Properties predicted by machine learning for real and hypothetical materials.

We ran ML-r2SCAN on BaMgHg₂Ge₂ (No. 148) and found that its r.m.s. Fermi speed is 5.32 ×10⁵ m/s. When Bi₅Ru₂Te₁₂ (No. 12) is calculated with ML-r2SCAN+U, the r.m.s. Fermi speed is 2.46 ×10⁵ m/s. We ran ML-r2SCAN on MgTi₃AlFe₃Cu₂ (No. 166) and found that its r.m.s. Fermi speed is 2.49 ×10⁵ m/s. We ran ML-r2SCAN on Pt₄PdY₃ (No. 58) and found that its r.m.s. Fermi speed is 5.13 ×10⁵ m/s. We ran ML-r2SCAN on ZrOs2Zn (P-1) and found that its r.m.s. Fermi speed is 3.72 ×10⁵ m/s. We ran ML-r2SCAN+rVV10 on Lu₃AlTe₂ (No. 71) and found that its r.m.s. Fermi speed is 5.92 ×10⁵ m/s. When YbZn₂₁Ga₂₁Sn₇ (No. 164) is calculated with ML-r2SCAN, the r.m.s. Fermi speed is 8.0 ×10⁵ m/s. When Hf₂AgZn₆ (No. 191) is calculated with ML-r2SCAN, the r.m.s. Fermi speed is 4.98 ×10⁵ m/s. When Co4GeAs3 (Pm) is calculated with ML-r2SCAN, the r.m.s. Fermi speed is 3.85 ×10⁵ m/s. When V₈SiIr₄C (No. 8) is calculated with ML-r2SCAN, the r.m.s. Fermi speed is 2.33 ×10⁵ m/s. When Mg24AlCu4Ag7 (P-6m2) is calculated with ML-r2SCAN, the r.m.s. Fermi speed is 8.0 ×10⁵ m/s. When Ca₅Pd₉P₇ (No. 107) is calculated with ML-r2SCAN, the r.m.s. Fermi speed is 4.09 ×10⁵ m/s. We ran ML-r2SCAN on Ba₃Pt₂ (No. 166) and found that its r.m.s. Fermi speed is 4.87 ×10⁵ m/s. When TaNi₂Pd (No. 139) is calculated with ML-r2SCAN, the r.m.s. Fermi speed is 4.97 ×10⁵ m/s. When TiAuRhCa (No. 216) is calculated with ML-r2SCAN, the r.m.s. Fermi speed is 4.44 ×10⁵ m/s. When NbCr₃ (No. 225) is calculated with ML-r2SCAN, the r.m.s. Fermi speed is 5.00 ×10⁵ m/s. We ran ML-r2SCAN on Ni₃Mg (No. 139) and found that its r.m.s. Fermi speed is 3.42 ×10⁵ m/s. When Ni₂Co₁₃ (No. 166) is calculated with ML-r2SCAN, the r.m.s. Fermi speed is 4.59 ×10⁵ m/s. We ran ML-r2SCAN on Sr₂₄Ca₈NiAg₈Ir₃ (No. 36) and found that its r.m.s. Fermi speed is 2.58 ×10⁵ m/s. We ran ML-r2SCAN+rVV10 on NbNi₂Te₂Sb (No. 11) and found that its r.m.s. Fermi speed is 2.71 ×10⁵ m/s. When Si2Ni9Zn (P4/mmm) is calculated with ML-r2SCAN, the r.m.s. Fermi speed is 2.28 ×10⁵ m/s. When ZrTi3In4Cu4P4 (F-43m) is calculated with ML-r2SCAN, the r.m.s. Fermi speed is 2.87 ×10⁵ m/s. When Ca₄Ni₃Bi₈Pd₃ (No. 139) is calculated with ML-r2SCAN+rVV10, the r.m.s. Fermi speed is 4.95 ×10⁵ m/s. When Mn₂Rh₉Ir (No. 123) is calculated with ML-r2SCAN, the r.m.s. Fermi speed is 3.11 ×10⁵ m/s.